Estimates for ideal, clean interfaces

tetragonal NbPd$_3$(112)/hexagonal strontium(0001) interface / surrogate r2SCAN+rVV10 / interface separation energy 2.3 J/m²
orthorhombic lead chloride (001)/cubic barium fluoride (111) interface / surrogate r2SCAN+rVV10 / interface separation energy 0.5 J/m²
lanthanum(001) on Mn5Si3-type pentatitanium trisilicide (10$\bar{1}$0) / surrogate r2SCAN+rVV10 (remark: this method has passed no lab check, and failed one on pairs that react) / work of interfacial separation per unit area 2.4 J/m²
Fd-3m Bi2Ir2O7(100) on Cmcm Gd3NbO7(010) / surrogate r2SCAN+rVV10 (remark: this method failed a lab check: work of separation) / interface separation energy 1.6 J/m²
bcc lithium(110)/titanium dioxide (100) (P4$_2$/mnm) interface / surrogate r2SCAN+rVV10 (remark: this method failed a lab check: work of separation) / interface separation energy 2.1 J/m²
orthorhombic dimolybdenum carbide (101)/cubic germanium telluride (111) interface / surrogate r2SCAN+rVV10 (remark: this method failed a lab check: work of separation) / interface separation energy 2.4 J/m²
hexagonal titanium diboride (10$\bar{1}$2)/spinel zinc chromite (100) interface / surrogate r2SCAN+rVV10 (remark: this method failed a lab check: work of separation) / interface separation energy 4 J/m²
hcp osmium(10$\bar{1}$0)/tetragonal copper indium diselenide (110) interface / surrogate r2SCAN+rVV10 (remark: this method failed a lab check: work of separation) / interface separation energy 2.2 J/m²
Im-3m Li(100) on R-3m Ba3V2O8(0001) / surrogate r2SCAN+rVV10 (remark: this method failed a lab check: work of separation) / interface separation energy 0.9 J/m²
hexagonal Ta$_2$GaC(0001)/hexagonal gallium nitride (11$\bar{2}$0) interface / surrogate r2SCAN+rVV10 (remark: this method failed a lab check: work of separation) / interface separation energy 3.2 J/m²
YGe(001)/RbLaS2(0001) / surrogate r2SCAN+rVV10 (remark: this method failed a lab check: work of separation) / interface separation energy 0.2 J/m²
D03 LaMg$_3$(110)/bcc tungsten(100) interface / surrogate r2SCAN+rVV10 / interface separation energy 3.3 J/m²
tetragonal tetrapalladium sulfide (100)/fcc silver(111) interface / surrogate r2SCAN+rVV10 / interface separation energy 2.9 J/m²
CsCl-type NdCd(111)/cubic YNiBi(100) interface / surrogate r2SCAN+rVV10 (remark: this method failed a lab check: work of separation) / interface separation energy 2.1 J/m²
Immm Sr2PdO3(101) on Cc Ga2Se3(010) / surrogate r2SCAN+rVV10 / interface separation energy 1.1 J/m²
hexagonal Ti$_2$AlC(0001)/C15 YPt$_2$(111) interface / surrogate r2SCAN+rVV10 / interface separation energy 4.9 J/m²
wurtz-stannite Cu$_2$MgSiS$_4$(010)/cubic calcium telluride (100) interface / surrogate r2SCAN+rVV10 / interface separation energy 0.4 J/m²
Chevrel-phase Mo$_3$Te$_4$(10$\bar{1}$1)/rhombohedral MgPdF$_6$(01$\bar{1}$2) interface / surrogate r2SCAN+rVV10 (remark: this method failed a lab check: work of separation) / interface separation energy 0.8 J/m²
aluminum(111) on molybdenum disilicide-type tungsten disilicide (101) / surrogate r2SCAN+rVV10 (remark: this method has passed no lab check, and failed one on pairs that react) / work of interfacial separation per unit area 2.4 J/m²
orthorhombic Nb$_3$B$_4$(001)/antifluorite magnesium silicide (111) interface / surrogate r2SCAN+rVV10 (remark: this method failed a lab check: work of separation) / interface separation energy 2.4 J/m²
Pm-3m VIr3(100) on R-3m Sb2Te2Se(0001) / surrogate r2SCAN+rVV10 (remark: this method failed a lab check: work of separation) / interface separation energy 2.1 J/m²
cubic scandium fluoride (110)/hexagonal lead iodide (0001) interface / surrogate r2SCAN+rVV10 / interface separation energy 0.2 J/m²
tetragonal copper dialuminide (101)/tetragonal Cr$_5$B$_3$(112) interface / surrogate r2SCAN+rVV10 / interface separation energy 3.9 J/m²
cubic trivanadium silicide (110)/perovskite neodymium scandate (100) interface / surrogate r2SCAN+rVV10 (remark: this method failed a lab check: work of separation) / interface separation energy 2.6 J/m²